Estimated by a model fitted to DFT

## antiferrodistortive SrTiO3, Hf on Sr's site next to In on Ti's site
estimated HSE06 results
binding energy of the complex formed via Hf_Sr(+2) + In_Ti(-1) → Hf_Sr–In_Ti(+1): 0.09 eV

## zinc-blende SiGe, nearest-neighbor pair of zinc in place of one silicon atom and lanthanum at a silicon site, an ordered alloy
ML-HSE06 results
binding energy (positive if they attract) (between neutral defects): 0.69 eV